Machine-learning estimates, not calculations

| Formula | Space group | System | Theory | Remark | Result |
|---|---|---|---|---|---|
| baddeleyite-type hafnia | - | Mn–W defect pair (Mn$_{\mathrm{i}}$–W$_{\mathrm{Hf}}$) | ML-estimated HSE06 | shallow levels aren't counted | transition level above valence band (+5/+4) 1.6 eV |
| monoclinic ZrO2 | P21/c | Be on Zr's site next to Ca on Zr's site | ML-predicted HSE06 | shallow levels aren't counted | transition level above valence band (-2/-4) 2.2 eV |
| 4H-silicon carbide | - | Nb–Al defect pair (Nb$_{\mathrm{Si}}$–Al$_{\mathrm{Si}}$) | surrogate HSE06 | shallow levels aren't counted | transition level above valence band (0/-1) 2.26 eV |